Estimates, from a fitted model

For each compound: ML-estimated dielectric constant ε_∞; ML-estimated Debye temperature θ_D [K]; ML-estimated atomic volume Ω [Å³]; ML-estimated ΔH_f [eV atom⁻¹]
Lu2CuO4 5.8, 360, 11.93, -2.97
triclinic Eu2MnO4(NO3) (P-1) 4.5, 330, 12.50, -2.27
Gd2MnFeO6 5.5, 430, 11.63, -2.89
ReBr4 5.3, 120, 29.3, -0.47
CaCu3Zr4O12 5.1, 570, 11.24, -2.86
NbFeMoO7 4.1, 350, 14.82, -2.19
TbCaO3 4.0, 430, 13.84, -3.44
GaO3Tb 3.9, 510, 11.34, -3.12
PrMgSbO (P4/nmm) 9, 300, 21.9, -2.02
Pd0.6Cu0.4Br 6.9, 160, 22.6, -0.46
Na2CdS2 4.2, 270, 22.8, -1.08
tetragonal Sm2Cu0.95Ni0.05O4 (I4/mmm) 6.0, 390, 12.97, -2.97
Ge2STe4Y2 15, 210, 27.7, -1.03
Sm6EuEr2Cu3O16 4.8, 380, 13.26, -3.18
NiH2S2O8 2.7, 450, 10.68, -1.42
Pr3SiS2N3 6.5, 340, 17.91, -1.86
ordered Ca0.25Ba0.75TiO3 5.3, 450, 12.48, -3.45
KGaS2 4.1, 250, 24.9, -1.26
V0.01Cr1.99HgS4 8, 240, 19.06, -0.75
Sr0.15Te0.85As0.927 27, 190, 28.0, -0.29
CsBaYSe3 4.8, 190, 33.7, -2.11
La2MnTmO6 4.7, 390, 13.46, -3.42
Rb3NaCr2O8 (P-3m1) 3.0, 270, 17.35, -2.07
KH3IBr3 3.0, 130, 27.1, -0.75
MgTeO3 3.7, 380, 13.49, -1.97
PbZr0.36Ti0.64O3 5.8, 300, 13.37, -2.58
YSeO3 3.7, 370, 14.14, -2.48
PtBrN 8, 170, 19.92, 0.12
CsAlFe2Sb2O10 3.8, 420, 13.98, -2.01
CoSe2Ag 14, 210, 18.99, -0.29
Al0.22Ga0.78N 4.8, 670, 11.24, -0.94
Ba2Er2GeO7 3.6, 380, 15.31, -3.29